# Properties predicted by machine learning for known or invented materials (not simulated directly)

[ML-r²SCAN] monoclinic Al₂GaZn₈ (space group #12): atomization energy per atom = 1.91 eV per atom
[ML-r²SCAN] tetragonal Ag₈Ca₂HfY (space group #139): atomization energy per atom = 3.29 eV per atom